# Learned estimates of DFT results for materials that may not exist

crystal, space group, case, theory, remark, result
amorphous Si-Ca-Al-O (cation ratio Si:Ca:Al = 43:29:28), -, -, ML-r2SCAN+rVV10, a learned potential made the glass, density 2.72 g/cm³
AuSn/ZnO(000-1) interface, -, -, ML-r2SCAN meta-GGA, -, interface energy 0.91 J/m²
Im-3m Nb(110) on Fm-3m K2SnCl6(100), -, -, ML-r2SCAN+rVV10 with HSE06 band edges, this method failed a lab check, electron barrier 0.37 eV
oxygen in copper at 750 K, -, -, ML-r2SCAN meta-GGA, -, free energy of segregation to grain boundaries -0.81 eV
"ZrSe2(0001)/Si(100) interface, lattice match 4", -, -, ML-r2SCAN+rVV10, this method failed a lab check, work of separation 0.76 J/m²
Al22AsPO30, Aea2, Te on O's site, ML-HSE06 hybrid DFT, further charges may be stable, transition level above valence band (0/-1) 3.51 eV
Cs4GaAlBi4, P21/m, (100) surface, ML-r2SCAN meta-GGA, -, ionization energy 2.58 eV
Tl/AlGaN2(0001) interface, -, -, ML-r2SCAN meta-GGA, -, interface energy 1.60 J/m²
ZnSb2O6(100) contacted by TaN(11-20) (P-62m), -, -, ML-r2SCAN+rVV10 with HSE06 band edges, this method failed a lab check, electron barrier -0.11 eV
Se3Sn2, C2/m, -, ML-r2SCAN+rVV10, -, plasma frequency 2.35 eV
Bi3O10Ru2S5V, P63mc, -, ML-r2SCAN+rVV10, -, estimated band gap 0.60 eV
In6AsBr8, R-3, "neutral Br vacancy, Br-rich", ML-r2SCAN+rVV10, -, formation energy 2.08 eV
As8CrMn3, P63mc, -, ML-r2SCAN+U, -, estimated band gap 0.00 eV
F9La7O8Tc, P-3, F-site vacancy (VF), ML-HSE06 hybrid DFT, further charges may be stable, transition level above valence band (+1/0) 2.66 eV
BiIrO6Y, P-31c, -, ML-r2SCAN meta-GGA, -, hole mass 1.07 m_e
(001)-oriented SSnZr surface, P4/nmm, -, an ML model of the study of adsorption in HSE06 (starting from r2SCAN's structures), -, adsorption energy of H by HSE06 0.41 eV